ML estimates:

Task: estimate the ML-r2SCAN+rVV10 result for hexagonal Na3P (0001) deposited on cubic Si (110), fit 3 (remark: this method failed a lab check).
Answer: interfacial work of separation 1.00 J/m^2

Q: What does ML-r2SCAN+rVV10 give for Fm-3m LaN(100) on I-42d CuPN2(110) (remark: this method failed a lab check)?
A: The interfacial work of separation is 1.84 J/m^2.